Neural-network predictions for known or invented materials (not first-principles results):

We ran ML-DFT-r2SCAN on Ca3Ge3Mo2O12 [No. 230] and found that its electron effective mass m* is 0.5 m₀.
We ran ML-r²SCAN+rVV10 on NaAt·2H2O [No. 2] and found that its electron effective mass m* is 0.3 m₀.
We ran ML-HSE06 with spin-orbit coupling where it matters on Cs2O5Pu [No. 123] and found that its electron effective mass m* is 4 m₀.
We ran ML-r²SCAN+U on MnO6OsRa [No. 5] and found that its electron effective mass m* is 5 m₀.
We ran ML-HSE06 with spin-orbit coupling where it matters, over all directions on As3N2O12Sb3 [No. 7] and found that its electron effective mass m* is 0.9 m₀.
We ran ML-r²SCAN+rVV10 on ordered Zn0.5Hg0.5Te [No. 12] and found that its electron effective mass m* is 0.28 m₀.
We ran ML-DFT-r2SCAN on BaCs3La3O7 [No. 15] and found that its electron effective mass m* is 0.7 m₀.
We ran ML-r²SCAN+U on Fe9Mg6O32P6 [No. 20] and found that its electron effective mass m* is 13 m₀.
When (H3O)NO3·2H2O [No. 19] is calculated with ML-r²SCAN+rVV10, the electron effective mass m* is 9 m₀.
We ran ML-r²SCAN+rVV10 on CdH9NO4Se13 [No. 15] and found that its electron effective mass m* is 1.5 m₀.
We ran ML-DFT-r2SCAN on O12Re2Sr4Zn [No. 166] and found that its electron effective mass m* is 2.1 m₀.
When Bi2MgO6 [P-31m] is calculated with ML-DFT-r2SCAN, the electron effective mass m* is 0.25 m₀.
We ran ML-DFT-r2SCAN on As2GaInSZn [No. 8] and found that its electron effective mass m* is 0.09 m₀.
We ran ML-r²SCAN+rVV10 on Al14FH19O2 [No. 4] and found that its electron effective mass m* is 1.4 m₀.
When Ga2SeSi [No. 122] is calculated with ML-r²SCAN+rVV10, without spin-orbit coupling, over all directions, the electron effective mass m* is 0.3 m₀.
When Cl4In [No. 12] is calculated with ML-r²SCAN+rVV10, the electron effective mass m* is 2.7 m₀.
When NaSbSe2 [No. 11] is calculated with ML-r²SCAN+rVV10, the electron effective mass m* is 0.24 m₀.
When rubidium tetrafluoromanganate(II) (Rb2MnF4) [No. 139] is calculated with ML-r²SCAN+U, the electron effective mass m* is 0.5 m₀.
When CdHgS4Zn2 [No. 146] is calculated with ML-DFT-r2SCAN, the electron effective mass m* is 0.17 m₀.
When GdO6Y3 [No. 5] is calculated with ML-DFT-r2SCAN, the electron effective mass m* is 0.6 m₀.
We ran ML-r²SCAN+U on AgZnCrF6 [P-31c] and found that its electron effective mass m* is 1.4 m₀.
We ran ML-r²SCAN+rVV10 on N2ThZn [No. 166] and found that its electron effective mass m* is 0.8 m₀.
We ran ML-r²SCAN+U on AlNO3 [No. 62] and found that its electron effective mass m* is 4 m₀.
We ran ML-DFT-r2SCAN on F7Li2V [No. 15] and found that its electron effective mass m* is 21 m₀.